Learned estimates of DFT results for materials that may not exist (not first-principles results)

amorphous Rh61Sb32La7 oxide; ML-DFT (r2SCAN) (remark: a learned potential made the glass); energy of formation per atom -1.90 eV per atom
amorphous Se₈₆Sb₈Ge₆; ML-r2SCAN+D3 (remark: a learned potential made the glass); energy of formation per atom 0.00 eV per atom